1. YMgGaS4 in No. 74: ML-DFT (r2SCAN) (remark: without LO-TO splitting) maximum zone-center phonon frequency (no LO-TO splitting) 373 1/cm
2. AlV2InO8 in No. 7: ML-DFT (r2SCAN) bulk modulus K 107 GPa
3. Rb10Ca6Zn4Te5O30 in No. 1: ML-DFT (r2SCAN) me* 0.53 m_e
4. TlMnFe2Cl8 in No. 1: ML-r2SCAN+rVV10 effective mass of holes 13.5 m_e